Predictions of a model fitted to DFT.

[ML-r²SCAN] Ni2B2S (space group P-6m2), (10-12) surface: E_surf = 0.67 J/m^2
[an ML model of a dielectric-dependent hybrid with spin–orbit coupling] BaZr0.75Sn0.25O3/Ba0.5Pb0.5Zr0.75Ge0.25O3, strained to Ca0.5Pb0.5HfO3 (001) (remark: this method failed a lab check): band offset CBM(Ba0.5Pb0.5Zr0.75Ge0.25O3) − CBM(BaZr0.75Sn0.25O3) = -0.40 eV
[ML-r2SCAN+rVV10] Al4CuAg3 (space group P2/m), (111) surface: work function = 4.42 eV
[ML-r2SCAN with HSE06 band edges] LaPd5/β-Ga2O3(-201) Schottky junction (remark: this method failed a lab check): n-SBH = 0.26 eV
[ML-HSE] BNbO4 (space group C2/c), Nb_i defect (remark: further charges may be stable): charge-state transition level (-1/0) referenced to the VBM = 4.14 eV
[ML-r2SCAN+U] CsCaPuBr6 (space group P-31c): conduction-band effective mass = 48 m₀
[ML-r2SCAN+U] K3Co2SbO6 (space group C2/m), at 300 K: isotopically pure κ_ph = 5.8 W/(m·K)
[ML-RPBE] OsCuZn2 (space group Pmmn), (001) surface: ΔE_H (RPBE) = -0.33 eV
[ML-r2SCAN+rVV10] As13H12S2 (space group P21212): bulk modulus B = 10.0 GPa
[ML-r²SCAN] glassy Si-Fe-C (20 at.% Fe and 9 at.% C, balance Si, mass density 2.552 g cm⁻³) (remark: a learned potential made the glass): DC dielectric constant = 19.7
[ML-HSE] Cs3NpF6 (space group P21/c): estimated band gap = 2.61 eV
[ML-RPBE] Ti4SiC2 (space group Cmcm), (130) surface: ΔE_N (RPBE) = -1.87 eV
[ML-r2SCAN+rVV10 with HSE06 band edges] cubic CeO2(111) with a rhombohedral TlBiTe2(0001) overlayer: band offset VBM(TlBiTe2) − VBM(CeO2) = 2.66 eV
[ML-r2SCAN+rVV10] C20H24N4O6 (space group P-1): m_h = 8.4 m₀
[ML-r²SCAN] Sr3Sc2Zn3 (space group Immm): plasma frequency ω_p = 2.83 eV
[ML-r²SCAN] Sc2NbGa3 (space group Cmmm), (010) surface: work function = 3.66 eV
[ML-r2SCAN+rVV10] glassy silicon boron aluminum oxide (B/(Si+B+Al) = 0.27, Al/(Si+B+Al) = 0.21) (remark: a learned potential made the glass): modulus of elasticity = 59 GPa
[ML-r²SCAN] PdSn on AlGaSb2(001): areal energy density of the interface = 0.49 J/m^2
[ML-r²SCAN] K2Be2AgPt4Au2 (space group P-6m2), (11-23) surface: E_surf = 0.90 J/m^2
[ML-r2SCAN+rVV10] TaReO6 (space group P1): m_h = 3.5 m₀
[ML-r2SCAN+rVV10] monolayer PtSe2 on TiN(100): work per unit area to rigidly separate the interface = 1.02 J/m^2
[ML-r²SCAN] RbTa3Mo2O14 (space group P-3m1), (10-10) surface: ionization potential (IP) = 8.12 eV
[ML-r²SCAN] Au3Co/HfO2 stack, with 7 O/nm² at the interface (remark: a learned potential made the glass; this method failed a lab check): effective work function = 6.01 eV
[ML-r2SCAN with HSE06's shift] amorphous Si60Li31B9 oxide (remark: a learned potential made the glass; this method failed a lab check): estimated optical band gap E_g from the Tauc plot = 6.97 eV